Predictions of a model fitted to DFT (not first-principles results).

ML-r2SCAN+rVV10 run on amorphous Sb44Ni34Se22 (remark: a learned potential made the glass) finished: mass per unit volume = 6.4 g/cm3